Q: What does ML-r2SCAN+rVV10 give for Co24NbSe50 in P-3m1?
A: The formation energy from the elements is -0.3 eV atom⁻¹.

Q: What does ML-r2SCAN+rVV10 give for TlRb4S5Cl in Pmn21?
A: The estimated E_g is 1.9 eV.

Task: estimate the ML-hybrid DFT (HSE06) result for amorphous As85Ti10La5 oxynitride with 9% N (remark: a learned potential made the glass).
Answer: estimated band gap including tail states 3.7 eV

Task: estimate the ML-r2SCAN+U result for NiWO₄ in P2/m, #10.
Answer: effective mass of holes 2.6 m_0

Q: What does ML-DFT (r2SCAN) give for Mg₂ScRhO₆ in P2₁/c, #14?
A: The estimated E_g is 0.0 eV.

Q: What does ML-DFT (r2SCAN) give for ErBi on Si(110)?
A: The interfacial energy σ is 0.9 J/m².

Q: What does ML-HSE06, on the structure from r2SCAN+U give for FeSiMnO7 in P-1?
A: The electronic dielectric constant is 4.0.

Q: What does ML-r2SCAN+rVV10 give for monolayer titanium trisulfide/tantalum disulfide?
A: The unrelaxed separation energy per unit area is 0.3 J/m².

Q: What does ML-DFT (r2SCAN) give for a CoBa/alumina gate stack (remark: a learned potential made the glass)?
A: The unrelaxed interfacial separation energy per unit area is 1.9 J/m².

Q: What does ML-DFT (r2SCAN) give for an Ir₃Sc/silica gate stack (remark: a learned potential made the glass; this method failed a lab check)?
A: The Φ_m,eff is 4.0 eV.

Task: estimate the ML-r2SCAN with HSE06 band edges result for Pm replacing Zn in Ruddlesden-Popper K₃Zn₂F₇ (growth conditions most conducive to defect formation) (remark: further charges may be stable).
Answer: formation energy ΔE_f with the Fermi level at the center of the bandgap 0.6 eV

Q: What does ML-hybrid DFT (HSE06) give for CaMnP₂O₇ in P1̄, #2?
A: The electronic dielectric constant is 2.8.

Q: What does ML-DFT (r2SCAN) give for a neutral Ba vacancy defect in BaSbAsO₆ in P312, #149 (Ba-rich growth conditions)?
A: The formation energy E_f is 12.6 eV.

Q: What does ML-DFT (r2SCAN) give for the (210) surface of Li₃TlTiS₄ in P4̄3m, #215?
A: The surface energy per unit area is 0.4 J/m².

Q: What does ML-DFT (r2SCAN) give for TaAl2V2Sn3Sb4 in Cmmm?
A: The plasma energy ħω_p is 2.2 eV.

Task: estimate the ML-r2SCAN+rVV10 result for the (-112) surface of MoSe4Cl in P-1 (from the bulk band edges).
Answer: ionization energy 5.6 eV